# Estimates from a network trained on simulations for known or invented materials

| Formula | Symmetry | Method | Lowest bulk plasmon energy [eV] |
|---|---|---|---|
| Zn$_{4}$MgAu$_{3}$ | P4/mmm | ML-r²SCAN | 10.9 |
| BaCa$_{2}$Al$_{6}$Ag$_{2}$Pt$_{5}$ | Immm | ML-r²SCAN | 12.7 |